# Values estimated by a neural network for materials that may not exist

PuTaMnTlV4O16 (Cmmm), (010) surface; ML-r²SCAN; IP 6.09 eV
CdHf on amorphous HfO2 with 7 O/nm² between them; ML-r²SCAN (remark: a learned potential made the glass); work of adhesion W_ad for rigid separation 3.74 J/m^2
Ti2Co2Ni2Se12S (P-42m, tetragonal); ML-r²SCAN; electrical resistivity at 300 K 86 μΩ-cm
GaAsP (P fraction 0.5625)/AlAs heterojunction grown on InP(001); ML-HSE06+SOC (remark: this method failed a lab check); ΔE_v (GaAs0.4375P0.5625 relative to AlAs) 0.47 eV
InGaAs (In fraction 0.1875)/In0.8125Ga0.1875As0.3125P0.6875 heterojunction grown on In0.3125Al0.6875As(001); ML-HSE06+SOC (remark: this method failed a lab check); ΔE_v (In0.1875Ga0.8125As relative to In0.8125Ga0.1875As0.3125P0.6875) 0.27 eV
BaB2Se6 (Cmce, orthorhombic), substitutional F on the Se site; ML-r2SCAN with HSE06 band edges (remark: further charges may be stable); ε(+1/0) − E_v 0.82 eV
LaH2(111) on top of RbErO2(10-14); ML-r2SCAN+rVV10 with HSE06 band edges (remark: this method failed a lab check; 4f levels left out); Schottky barrier Φ_n 1.14 eV
amorphous B0.38Si0.33La0.29O1.665; ML-r2SCAN+rVV10 (remark: a learned potential made the glass); elastic modulus 63 GPa